Compound, Space group, System, Functional, Remark, Result
La2Zn4B2PdRu3, P3m1, -, ML-r2SCAN, -, ħω_p 3.14 eV
Co4SiTeO8, #74, -, ML-r2SCAN+U+rVV10, -, shear modulus 62 GPa
BaMg3Al3Fe9, #225, "Al–Fe antisite pair, charge: 0", ML-r2SCAN, -, formation energy of a close antisite pair 0.17 eV
Ta2MnGa, I4/mmm, (112) surface, ML-r2SCAN, -, specific surface energy 2.12 J/m^2
Ag5BS4, #59, (011) surface, ML-r2SCAN, -, specific surface energy 0.26 J/m^2
Ag5Pt3, #166, -, ML-HSE06, -, predicted band gap 0.00 eV
W host with S solute at T = 600 K, -, -, ML-r2SCAN, -, Gibbs energy of GB segregation -2.93 eV
Tb4As3Se, #139, -, ML-HSE06, 4f levels left out, predicted band gap 0.00 eV
Si2OS3, #5, V_S, ML-r2SCAN with HSE06 band edges, further charges may be stable, transition level ε(0/-) measured from the VBM 3.89 eV
amorphous Zn0.9Al0.1O1.05 on GaN, -, -, ML-r2SCAN with hybrid band edges, a learned potential made the glass; this method failed a lab check, CBO (barrier for electrons) -0.39 eV
a-Se0.69Sb0.12As0.12Si0.07, -, -, ML-HSE06, a learned potential made the glass, predicted band gap excluding tail states 2.05 eV
Bi2ZnF8, C2/m, "(10-1) surface, from the bulk band edges", ML-r2SCAN, -, ionization energy 7.74 eV
amorphous bismuth aluminum oxynitride (Bi0.74Al0.26O0.462N0.692), -, -, ML-r2SCAN+rVV10, a learned potential made the glass, density ρ 7.12 g cm⁻³
Mg2PCl2, #164, -, ML-r2SCAN+rVV10, -, predicted band gap 1.62 eV
Ta4Rh5Sn5, #82, "(100) surface, from the bulk band edges", ML-HSE06, -, ionization energy 4.86 eV
K2Sr2La2WTeO12, P-1, -, ML-HSE06, -, predicted band gap 4.54 eV
Mg3InP3, #62, -, ML-r2SCAN and r2SCAN+rVV10, -, static relative permittivity 20.7
a-Ba0.45Al0.42Si0.13O1.34, -, -, an ML model of a learned potential, -, density ρ 4.00 g cm⁻³
Hf5NbC5, #12, -, ML-PBEsol, -, predicted band gap 0.00 eV
Cs2MnBr4 (cesium tetrabromomanganate(II)), #139, (001) surface, an ML model of the study of adsorption in HSE06 (starting from r2SCAN's structures), -, adsorption energy E_ads of CO calculated with the HSE06 hybrid functional -0.04 eV
amorphous Ti83Te17 oxide, -, -, ML-r2SCAN+rVV10, a learned potential made the glass, E_form -2.91 eV atom⁻¹
YPdNi2, #63, (010) surface, ML-RPBE, -, ΔE_H (RPBE) -0.54 eV
ordered Ba0.5Ca0.5ClF, #99, -, ML-r2SCAN, -, heat of formation -3.54 eV atom⁻¹
"dicobalt silicide/silicon(110) interface, with interfacial Zr", -, -, ML-r2SCAN with HSE06 band edges, this method failed a lab check, Schottky barrier Φ_n 0.39 eV